# Approximate values from a learned model for materials that may not exist (not simulated directly)

We ran ML-DFT-r2SCAN on BeSi3As2 (P-4m2) and found that its total (electronic + ionic) dielectric constant is 11.2.

When monoclinic Re$_{2}$MgBa$_{4}$O$_{12}$ (Cm, #8) is calculated with ML-r2SCAN+U and HSE06, the total (electronic + ionic) dielectric constant is 22.3.

We ran ML-r2SCAN and PBEsol+U on Fe3Cu3W2Au9O27 (P-1) and found that its total (electronic + ionic) dielectric constant is 12.7.

We ran ML-r2SCAN0 on La2LuSe6Y (C2/m, #12) and found that its total (electronic + ionic) dielectric constant is 16.1.

When Sc4Nb2O11 (P-1) is calculated with ML-DFT-HSE06, the total (electronic + ionic) dielectric constant is 33.1.

We ran ML-DFT-r2SCAN on cubic Y$_{6}$Cd$_{4}$O$_{12}$Te (I-43m, #217) and found that its total (electronic + ionic) dielectric constant is 14.4.

When monoclinic V$_{3}$BiBa$_{2}$O$_{11}$ (P2$_{1}$/c, #14) is calculated with ML-DFT-HSE06, the total (electronic + ionic) dielectric constant is 17.9.

When tetragonal ZnLa$_{2}$BaTe$_{5}$ (P-4m2, #115) is calculated with ML-DFT-r2SCAN, the total (electronic + ionic) dielectric constant is 20.4.

When Sb2Pd4Se6S3O30 (P3) is calculated with ML-r2SCANh, the total (electronic + ionic) dielectric constant is 7.5.

We ran ML-r2SCAN+U and HSE06 on monoclinic MnBa$_{2}$Si$_{2}$O$_{7}$ (C2/c, #15) and found that its total (electronic + ionic) dielectric constant is 9.2.

When monoclinic Cu$_{4}$Ca$_{3}$Ba$_{3}$I$_{4}$O$_{8}$ (Cm, #8) is calculated with ML-r2SCAN and HSE06, the total (electronic + ionic) dielectric constant is 13.2.

When monoclinic C$_{12}$H$_{8}$O$_{2}$ (P2$_{1}$/c, #14) is calculated with ML-r2SCAN and r2SCAN+rVV10, the total (electronic + ionic) dielectric constant is 4.20.

We ran ML-r2SCANh on Si3B4 (Pm) and found that its total (electronic + ionic) dielectric constant is 11.2.

When monoclinic Hf$_{2}$Tm$_{4}$CaB$_{2}$O$_{14}$ (Cm, #8) is calculated with ML-r2SCAN0, the total (electronic + ionic) dielectric constant is 14.4.

We ran ML-r2SCAN+U and HSE06 on In2Mo3F16 (C2/m) and found that its total (electronic + ionic) dielectric constant is 7.5.

We ran ML-DFT-r2SCAN on tetragonal CdAg$_{2}$SiS$_{4}$ (I-42m, #121) and found that its total (electronic + ionic) dielectric constant is 8.9.

When orthorhombic SnAg$_{2}$SiS$_{4}$ (Pmn2$_{1}$, #31) is calculated with ML-DFT-r2SCAN, the total (electronic + ionic) dielectric constant is 16.8.

We ran ML-r2SCANh on tetragonal Mg$_{2}$Ge$_{7}$O$_{16}$ (P-4b2, #117) and found that its total (electronic + ionic) dielectric constant is 8.2.

We ran ML-r2SCAN+U, with HSE06's ε∞ on Li2Fe2Mo3O12 (Pbcn) and found that its total (electronic + ionic) dielectric constant is 8.3.

When monoclinic Zn$_{3}$PbF$_{8}$ (Cm, #8) is calculated with ML-DFT-r2SCAN, the total (electronic + ionic) dielectric constant is 13.6.

We ran ML-r2SCAN and HSE06 on orthorhombic ZrCuF$_{6}$ (Pcc2, #27) and found that its total (electronic + ionic) dielectric constant is 7.6.

We ran ML-r2SCAN and r2SCAN+rVV10 on Ca2Se2 (P-62m) and found that its total (electronic + ionic) dielectric constant is 11.5.

When tetragonal Fe$_{2}$In$_{3}$Li$_{3}$Se$_{11}$ (I4/m, #87) is calculated with ML-r2SCAN and r2SCAN+rVV10, the total (electronic + ionic) dielectric constant is 17.1.

When trigonal Ga$_{2}$YLaO$_{6}$ (P31m, #157) is calculated with ML-r2SCANh, the total (electronic + ionic) dielectric constant is 20.8.